amorphous Sc70Sr16Si14 oxynitride with 23% N | ML-r²SCAN with HSE06's shift (remark: a learned potential made the glass; this method failed a lab check) | estimated band gap energy by the Tauc method 3.98 eV
LaSr7Zn5 (space group Imm2) | ML-r²SCAN | ΔHf -0.12 eV atom⁻¹
ordered GaSb0.75As0.25 (space group P-43m, #215), Si-for-Ga substitution, at the allowed chemical potentials that minimize its formation energy | ML-r²SCAN+rVV10 with HSE06 band edges (remark: further charges may be stable) | formation energy (EF = Eg/2) 0.61 eV
Ag3IrTe4 (space group C2/m, #12), neutral Te monovacancy, under tellurium-rich conditions | ML-r²SCAN+rVV10 | defect formation enthalpy ΔHf 1.37 eV